Na2Se6TiV2 (space group P-1)
functional: ML-HSE06
estimated E_g^dir (with SOC): 0.99 eV

BiDy5Ru2 (space group I4/mcm)
functional: ML-r²SCAN
lowest principal unscreened plasma frequency: 2.19 eV

F8OW2 (space group P1)
functional: ML-r2SCAN+U+rVV10 and HSE06
max. polar LO freq.: 913 cm⁻¹

Ti5Ru6Zn (space group Immm)
functional: ML-r²SCAN
Fermi-level density of states: 0.472 per eV per atom

HfTi2N4 (space group R-3m)
functional: ML-r²SCAN
tensile modulus: 249 GPa

Ca3In2O6 (space group I4/mmm)
functional: ML-r²SCAN
max. polar LO freq.: 697 cm⁻¹

Nb5O20Sc3Y2 (space group C2/c)
functional: ML-r²SCAN
energy separation to the next conduction band: 0.01 eV

Ca20Cd2Hg3S10O15 (space group C2/m)
functional: ML-r2SCAN shifted to the HSE06 gap
coefficient of direct absorption for 589 nm light: 0.0 per μm

V3CrBiO11 (space group P-31m)
functional: ML-r²SCAN
refractive index n: 2.61

Mg5NbRu6 (space group Pbcn)
functional: ML-r²SCAN
interband ε_2 at 1.25 eV: 21.6

Mn3Ta3Te14Zr10 (space group P21/m)
functional: ML-r²SCAN
cell volume per atom: 25.3 A^3/atom

BZnAsTe (space group P4/nmm)
functional: ML-r²SCAN
electron polaron mass: 0.314 m₀

Ni4PdPt7Zn2 (space group P4/mmm)
functional: ML-r²SCAN
imaginary part of the dielectric function at 633 nm: 22.2

Ag5AuSn6 (space group Cmmm)
functional: ML-r²SCAN
cohesive energy E_c: 2.98 eV atom⁻¹

Ag2CuO4Si (space group Pc)
functional: ML-r²SCAN
vibrational Helmholtz free energy at 200 K: 44.6 meV/atom

K4Rh2NiZn (space group R-3m)
functional: ML-r²SCAN
mean sound velocity v_m: 1.79 km s⁻¹